| Formula | Symmetry | Functional | α$_{direct}$ at λ = 589 nm [per μm] |
|---|---|---|---|
| RbBeH$_{3}$ | P2$_{1}$/c | ML-r2SCAN shifted to the HSE06 gap | 0 |
| Sb$_{2}$Mo$_{2}$As$_{2}$O$_{11}$ | R-3c | ML-r2SCAN shifted to the HSE06 gap + SOC | 0 |
| Ag$_{3}$SeS$_{3}$I | R3m | ML-r2SCAN+rVV10 shifted to the HSE06 gap | 0 |
| BaSb$_{2}$Se$_{4}$ | Fd-3m | ML-r2SCAN+rVV10 shifted to the HSE06 gap | 4 |
| Li$_{2}$La$_{3}$AgSe$_{6}$O$_{24}$ | I-4 | ML-r2SCAN shifted to the HSE06 gap | 0 |
| SrSnTe$_{2}$ | Cm | ML-r2SCAN+rVV10 shifted to the HSE06 gap | 39 |
| Cs$_{3}$AcTe$_{2}$As$_{2}$O$_{10}$ | Pc | ML-r2SCAN shifted to the HSE06 gap | 0 |
| FrK$_{2}$TaO$_{4}$ | R-3m | ML-r2SCAN shifted to the HSE06 gap | 0 |